{"compound": "NiY", "space_group": "Cmcm, orthorhombic", "system": "Ni vacancy (v_Ni) diffusion, path: the easiest", "method": "ML-r²SCAN on a learned potential's paths", "migration barrier [eV]": 0.80}
{"compound": "IrEuRbH6", "space_group": "F-43m, cubic", "system": "interstitial H (H_i) diffusion, path: the easiest", "method": "ML-r²SCAN on a learned potential's paths", "migration barrier [eV]": 0.53}
{"compound": "K5AsO4F2", "space_group": "Amm2, orthorhombic", "system": "interstitial F (F_i) diffusion, ion charge: -1, path: the easiest", "method": "ML-r²SCAN on a learned potential's paths", "migration barrier [eV]": 0.17}
{"compound": "ZrGe", "space_group": "Cmcm, orthorhombic", "system": "Ge vacancy (v_Ge) diffusion, path: the easiest", "method": "ML-r²SCAN on a learned potential's paths", "migration barrier [eV]": 0.59}
{"compound": "ordered Ga0.875Al0.125Sb", "space_group": "F-43m, cubic", "system": "interstitial Al (Al_i) diffusion, ion charge: 3, path: the easiest", "method": "ML-HSE06 on a learned potential's paths", "migration barrier [eV]": 0.78}
{"compound": "Rb2SnVS4", "space_group": "P212121", "system": "Rb migration by the vacancy mechanism, charge: 1, path: the easiest", "method": "ML-HSE06 on a learned potential's paths", "migration barrier [eV]": 0.40}
{"compound": "Ho2Se3", "space_group": "Fddd, orthorhombic", "system": "Ho vacancy (v_Ho) diffusion, ion charge: 3, path: the easiest", "method": "ML-r²SCAN on a learned potential's paths", "migration barrier [eV]": 1.37}
{"compound": "Ag4Sb2Se4S", "space_group": "P-1, triclinic", "system": "interstitial Se (Se_i) diffusion, ion charge: 1, path: the easiest", "method": "ML-r²SCAN+rVV10 on a learned potential's paths", "migration barrier [eV]": 0.47}